Machine-learning estimates, not calculations

WC-type MoP(0001)/tetragonal ZrH2(112) / ML-r2SCAN+rVV10 / ideal work of separation (W_sep) 3.13 J m-2
cubic Mo3Ge(100)/trigonal Ti6O(10-10) / ML-r2SCAN+rVV10 / ideal work of separation (W_sep) 4.8 J m-2
R-3m NaHoS2(10-11) on R-3m RbTmO2(10-14) / ML-r2SCAN+rVV10 / ideal work of separation (W_sep) 0.73 J m-2
F-43m YNiBi(110) on I-42d ZnSnSb2(110) / ML-r2SCAN+rVV10 / ideal work of separation (W_sep) 1.78 J m-2
I41md NbAs(101) on Pnma TiB(001) / ML-r2SCAN+rVV10 / ideal work of separation (W_sep) 4.32 J m-2
F-43m ScPdSb(110) on P63/mmc LiO(10-12) / ML-r2SCAN+rVV10 / ideal work of separation (W_sep) 3.64 J m-2
chalcopyrite MgGeP2(100)/loellingite FeAs2(001) / ML-r2SCAN+rVV10 / ideal work of separation (W_sep) 1.72 J m-2
Na(110) on MoN(10−10) (δ-MoN structure) / ML-r2SCAN+rVV10 (remark: this method has passed no lab check, and failed one on pairs that react) / separation work 1.36 J m-2
tetragonal PdS(101)/pyrite-type RuTe2(110) / ML-r2SCAN+rVV10 / ideal work of separation (W_sep) 1.5 J m-2
cubic NiMnSb(111)/α-Al(100) / ML-r2SCAN+rVV10 / ideal work of separation (W_sep) 2.61 J m-2
bcc Cr(111)/cubic NaBr(110) / ML-r2SCAN+rVV10 (remark: this method failed a lab check: work of separation) / ideal work of separation (W_sep) 0.79 J m-2
cubic CoGa(110)/orthorhombic CaBr2(110) / ML-r2SCAN+rVV10 (remark: this method failed a lab check: work of separation) / ideal work of separation (W_sep) 0.34 J m-2
cubic LaMg(110)/cubic CaO(100) / ML-r2SCAN+rVV10 (remark: this method failed a lab check: work of separation) / ideal work of separation (W_sep) 0.82 J m-2
Fm-3m Cu(111) on Fd-3m Ti2C(110) / ML-r2SCAN+rVV10 / ideal work of separation (W_sep) 3.53 J m-2
I4/mmm Pt2Si(101) on Fm-3m Pb(111) / ML-r2SCAN+rVV10 / ideal work of separation (W_sep) 1.92 J m-2
P21/m MoTe2(001) on Cmcm Fe3Al2Si4(001) / ML-r2SCAN+rVV10 / ideal work of separation (W_sep) 1.49 J m-2
cubic LuRh2(111)/orthorhombic V2C(010) / ML-r2SCAN+rVV10 / ideal work of separation (W_sep) 4.83 J m-2
Ag(001) bonded to AlPO4(10−12) / ML-r2SCAN+rVV10 (remark: this method failed a lab check: a work of adhesion's change between two substrates) / separation work 0.35 J m-2
Ag(001) on Ti-ended Ti3SiC2(0001) (312 MAX structure) / ML-r2SCAN+rVV10 (remark: this method has passed no lab check, and failed one on pairs that react) / separation work 3.29 J m-2
cubic BaNbO3(100)/cubic InP(110) / ML-r2SCAN+rVV10 (remark: this method failed a lab check: work of separation) / ideal work of separation (W_sep) 0.98 J m-2
CuZn(110) bonded to LiF(110) / ML-r2SCAN+rVV10 (remark: this method failed a lab check: a work of adhesion's change between two substrates) / separation work 0.55 J m-2
tetragonal ZrO2(001)/tetragonal HgI2(001) / ML-r2SCAN+rVV10 / ideal work of separation (W_sep) 0.23 J m-2
tetragonal Sn(101)/tetragonal Ta4N5(100) / ML-r2SCAN+rVV10 / ideal work of separation (W_sep) 1.74 J m-2
P63/mmc Nb2GaC(0001) on P63/mmc Cd(0001) / ML-r2SCAN+rVV10 / ideal work of separation (W_sep) 2.84 J m-2
cubic ErSb(100)/cubic LaMg(100) / ML-r2SCAN+rVV10 / ideal work of separation (W_sep) 1.49 J m-2
cubic Fe(110)/tetragonal LaCuOSe(101) / ML-r2SCAN+rVV10 (remark: this method failed a lab check: work of separation) / ideal work of separation (W_sep) 1.85 J m-2
orthorhombic Pd7Se4(110)/rhombohedral NaHoS2(0001) / ML-r2SCAN+rVV10 (remark: this method failed a lab check: work of separation) / ideal work of separation (W_sep) 0.78 J m-2
bcc Cs(110)/C15 LuIr2(100) / ML-r2SCAN+rVV10 / ideal work of separation (W_sep) 1.27 J m-2
cubic ScAl3(100)/orthorhombic FeP2(010) / ML-r2SCAN+rVV10 (remark: this method failed a lab check: work of separation) / ideal work of separation (W_sep) 2.22 J m-2
P6222 NbGe2(10-10) on Pbcn AlTaO4(010) / ML-r2SCAN+rVV10 (remark: this method failed a lab check: work of separation) / ideal work of separation (W_sep) 1.5 J m-2
L21 Co2FeGa(111)/orthorhombic NiGe(101) / ML-r2SCAN+rVV10 / ideal work of separation (W_sep) 3.94 J m-2
monoclinic Zn3Mo2O9(001)/scheelite-type SrZnF4(112) / ML-r2SCAN+rVV10 / ideal work of separation (W_sep) 1.05 J m-2